Properties predicted by machine learning for real and hypothetical materials.

Task: estimate the ML-r²SCAN result for Ag3Sn2Ge2Rh5 (space group P4mm).
Answer: reflectance (λ = 550 nm) 53 %

Q: What does ML-r²SCAN give for CaRh2As2 (space group I4/mmm)?
A: The reflectance (λ = 550 nm) is 48 %.

Q: What does ML-r²SCAN give for Sc3TaRh4 (space group I4/mmm)?
A: The reflectance (λ = 550 nm) is 40 %.

Task: estimate the ML-r²SCAN result for CaRh2Hf2 (space group I4/mmm).
Answer: reflectance (λ = 550 nm) 43 %

Task: estimate the ML-r²SCAN result for Fe2CuMn2 (space group R-3m).
Answer: reflectance (λ = 550 nm) 54 %

Task: estimate the ML-r²SCAN result for LaAlMo2N4 (space group R-3m).
Answer: reflectance (λ = 550 nm) 42 %

Q: What does ML-r²SCAN give for ScGaPt2 (space group P4/mmm)?
A: The reflectance (λ = 550 nm) is 53 %.

Q: What does ML-r²SCAN give for LaPdGe2 (space group Cmcm)?
A: The reflectance (λ = 550 nm) is 48 %.

Q: What does ML-r²SCAN give for Ba3Pt3Zn (space group Cmcm)?
A: The reflectance (λ = 550 nm) is 41 %.

Task: estimate the ML-r²SCAN result for V2CrIr3Pd6 (space group P4/mmm).
Answer: reflectance (λ = 550 nm) 69 %

Q: What does ML-r²SCAN give for Zr2CSb (space group P-31m)?
A: The reflectance (λ = 550 nm) is 50 %.

Task: estimate the ML-r²SCAN result for Sr2InZn3Sn4 (space group P-4m2).
Answer: reflectance (λ = 550 nm) 57 %

Task: estimate the ML-r²SCAN result for Ca3CrPd3 (space group Cmcm).
Answer: reflectance (λ = 550 nm) 54 %

Q: What does ML-r²SCAN give for LaRuGe2 (space group Cmcm)?
A: The reflectance (λ = 550 nm) is 46 %.

Q: What does ML-r²SCAN give for TmSc8InGe5Bi (space group P-6m2)?
A: The reflectance (λ = 550 nm) is 47 %.

Q: What does ML-r²SCAN give for Pd4Pt4Sb (space group I4/mmm)?
A: The reflectance (λ = 550 nm) is 66 %.